formula  functional  remark  VBO (Sr<sub>0.5</sub>Ca<sub>0.5</sub>HfO<sub>3</sub> − PbTiO<sub>3</sub>) [eV]
Sr0.5Ca0.5HfO3/PbTiO3 on AgNbO3(001)  an ML model of a dielectric-dependent hybrid with spin–orbit coupling  this method failed a lab check  -1.52